Estimated by a model fitted to DFT

Calculations on Br on As's site next to interstitial Co in zinc-blende GaAs (F-43m) with ML-HSE06 yield a binding energy of the complex formed via Br_As(0) + Co_i(+1) → Br_As–Co_i(+1) of 0.25 eV.